ML-r2SCAN with HSE06 band edges gives the TiGa3/InGaAs2(001) interface (remark: this method failed a lab check) a barrier height Φ_Bn of -0.1 eV.
ML-r2SCAN+rVV10 gives the (121) Sr4Cu7Ge10 surface in P4/m a WF of 3.8 eV.